Machine-learning estimates, not calculations

- Im-3m W(110)/Fm-3m KCl(110) stack: surrogate r2SCAN+rVV10 (remark: this method failed a lab check: work of separation) work of separation per unit area 0.47 J m-2